{"compound": "tetragonal As1 Gd1 O1 Zn1", "space_group": "P4/nmm, No. 129", "system": "(101) surface", "method": "ML-DFT-r2SCAN", "surface energy per unit area [J m-2]": 0.9}